These notes report only estimates from a machine-learned model of what the named methods would give, not calculations or measurements. Some random noise has been added.

For Ag(001) in contact with delafossite-type PtCoO2(01-12) across an interface containing 4.6 atoms of Cl per square nanometre (remark: this method has passed no lab check, and failed one on pairs that react), we find the ML-predicted r²SCAN+rVV10 relaxed work of adhesion to be 0.7 J m-2.
[ML-predicted HSE06] The total neutral-cluster binding energy for a complex of one vacancy and three Bi and one Al on adjoining lattice sites in diamond-cubic Ge is 5.0 eV.
Going by ML-predicted HSE06, the binding energy Eb (energy released on pairing) for neutral pair from neutral constituents for the V_Si-Sc_Si complex in silicon should be 3.45 eV.
Going by ML-predicted HSE06, the binding energy E_b (neutral defects, positive means attraction) for Te_Si-Nb_Si in silicon (Si) should be 1.4 eV.
For a layer of W(110) on a substrate of ZrO2(110) (polar orthorhombic hafnia type) with 5.4 H atoms per square nanometre sandwiched between them (remark: this method failed a lab check: a work of adhesion's change between two substrates), the ML-predicted r²SCAN+rVV10 relaxed work of separation (impurity left on the energetically preferred surface) is 1.62 J m-2.
With the ML-predicted r2SCAN functional, the bulk-to-interface transfer energy (dopant energy at the best interface site minus that in the semiconductor) for one W atom in an interstitial position at the junction of Lu (hcp) and Si(100) (remark: an idealized interface) works out to -3.1 eV.
ML-predicted r2SCAN | substitutional Zn in the interfacial region of Hf/Si(110) (remark: an idealized interface) | best-site segregation energy | about -1.9 eV
Question: For a complex of the Si-on-Mo substitution and a single Ni adatom at nearest-neighbour separation in 1L MoS2, what is the association energy (energy released on pairing, with all species neutral) in ML-predicted HSE06? Answer: 2.9 eV.
ML-predicted HSE06 | an Oᵢ-Auᵢ pair in cubic scandium(III) oxide (#206) | complex binding energy (neutral defects, energy released on pairing) | 1.88 eV
With ML-predicted HSE06, the pair binding energy (positive = bound) for neutral pair from neutral constituents for P on Si's site next to interstitial Mo in diamond cubic Si (Fd-3m) is about 0.6 eV.
ML-predicted r²SCAN+rVV10 work of separation for Bi(0001) deposited over S at a dose of 6.4e14 cm^-2 on Mo-terminated cubic perovskite-type SrMoO3(001) (remark: this method has passed no lab check, and failed one on pairs that react): 0.6 J m-2.
Estimated film-substrate work of separation (including relaxation, with the impurity remaining on the surface where it is more stable) for the interface between Mo(110) and orthorhombic perovskite-type LaScO3(001) containing S at a dose of 1.1e15 cm^-2 (remark: this method failed a lab check: a work of adhesion's change between two substrates) (ML-predicted r²SCAN+rVV10): 0.80 J m-2.
If ML-predicted HSE06 is used for one Au atom in an interstitial position bound to a vacant site bordered by three Sn in substitutional positions in diamond-cubic Ge (Fd-3m), the resulting interstitial trapping energy (energy before capture minus energy after, neutral charge states throughout) is 3.5 eV.
